Machine-learning estimates, not calculations

Formula & Theory & Remark & Work of separation W_sep [J m⁻²] \\
\hline
HoTl (100)/ScAl3 (100) junction & ML-predicted r2SCAN+rVV10 & - & 2.47 \\
LaMg3 (110)/Ti2InN (0001) junction & ML-predicted r2SCAN+rVV10 & - & 2.75 \\
Ag2GeS3 (100)/cubic HfO2 (111) junction & ML-predicted r2SCAN+rVV10 & - & 0.36 \\
TmIn3 (100)/ThTe (111) junction & ML-predicted r2SCAN+rVV10 & - & 1.95 \\
ZrRh3 (111)/Ba3V2O8 (0001) junction & ML-predicted r2SCAN+rVV10 & this method failed a lab check: work of separation & 1.17 \\
NiAl (110) on top of Ti-terminated CaTiO3 (010) & ML-predicted r2SCAN+rVV10 & this method failed a lab check: a work of adhesion's change between two substrates & 1.11 \\
R-3m PdCoO2(0001) on I4/mcm Nb5Si3(101) & ML-predicted r2SCAN+rVV10 & - & 5.35 \\
P4/mcc NbTe4(110) on P-3m1 SiTe2(0001) & ML-predicted r2SCAN+rVV10 & - & 0.25 \\
Fm-3m RbH(100) on I-42m Cu2CdGeTe4(001) & ML-predicted r2SCAN+rVV10 & - & 0.73 \\
CaH2 (001)/InN (10-10) junction & ML-predicted r2SCAN+rVV10 & - & 1.92 \\
IrO2 (100)/SrSn (001) junction & ML-predicted r2SCAN+rVV10 & - & 2.46 \\
Cmc21 SrBi2Ta2O9(100) on I4/mmm Sr2ZnN2(001) & ML-predicted r2SCAN+rVV10 & - & 1.48 \\
Tl (10-11)/PtGe (001) junction & ML-predicted r2SCAN+rVV10 & - & 1.36 \\
LiAlSi (100)/BaZrN2 (001) junction & ML-predicted r2SCAN+rVV10 & - & 2.01 \\
Mo3Si (100)/tetragonal ZrO2 (001) junction & ML-predicted r2SCAN+rVV10 & this method failed a lab check: work of separation & 1.87 \\
MoSi2 (110)/HfN (100) junction & ML-predicted r2SCAN+rVV10 & - & 2.62 \\
TbHg (100)/hexagonal CdSe (11-20) junction & ML-predicted r2SCAN+rVV10 & this method failed a lab check: work of separation & 2.11 \\
Fm-3m Co2MnGa(110) on P6/mmm LaCu2(10-11) & ML-predicted r2SCAN+rVV10 & - & 2.87 \\
Ni3Ge (100)/Cu3VS4 (100) junction & ML-predicted r2SCAN+rVV10 & this method failed a lab check: work of separation & 2.35 \\
CrB4 (101)/ZrIr3 (100) junction & ML-predicted r2SCAN+rVV10 & - & 5.09 \\
P63/mcm Hf5Ge3(10-10) on Pnma CaTiO3(001) & ML-predicted r2SCAN+rVV10 & this method failed a lab check: work of separation & 2.63 \\
BaSnO3 (100)/KO (010) junction & ML-predicted r2SCAN+rVV10 & - & 1.77 \\
Fm-3m Cs2PtCl6(110) on P4/nmm LaOF(100) & ML-predicted r2SCAN+rVV10 & - & 0.33 \\
PbI2 (0001)/KBiS2 (10-14) junction & ML-predicted r2SCAN+rVV10 & - & 0.24 \\